Learned estimates of DFT results for materials that may not exist (not first-principles results):

orthorhombic ordered NaInBiSb2.5As0.5 (space group Pmn2_1); ML-DFT (r2SCAN); isotope-pure κph at T = 300 K, averaged over directions (BTE, r2SCAN) 0.77 W/mK
interface between Ga (010) and anti-rutile-structured Ti2N (110); ML-r2SCAN+rVV10 (remark: this method failed a lab check); separation work 2.88 J m-2
Pd3Cd2Cu (space group P4/mmm); ML-DFT (r2SCAN); shear modulus of elasticity 43.7 GPa
monoclinic MgCd2Se3 (space group Cc); ML-DFT (r2SCAN); enthalpy of formation -0.98 eV per atom